Machine-learning estimates, not calculations

With ML-HSE06, we obtain for the Cu_C-P_C complex in 4H-SiC (P63mc) a binding energy for all-neutral constituents of 2.39 eV.
Calculations on Si occupying one Hf site as a nearest neighbour of Be at a site normally held by Hf in o-HfO2 (Pca21) with ML-estimated HSE06 (remark: shallow levels aren't counted) yield a transition level above valence band (-2/-4) of 5.34 eV.
Calculations on the +1 state of Hf(i) in θ-Al2O3 with ML-HSE06 yield a migration barrier of 1.58 eV.